ML-r2SCAN+rVV10 predicts that In and Cs on each other's sites in CsIn3Cl8 [P-3m1] (charge: 0) has a formation energy of a pair of neighbouring anti-site defects of 1.10 eV.

ML-r2SCAN+rVV10 gives the (Ge_Na + Na_Ge) defect complex in GeLiNaO<sub>4</sub>Zn [Ima2, no. 46] (charge: 0) a formation energy of a pair of neighbouring anti-site defects of 3.75 eV.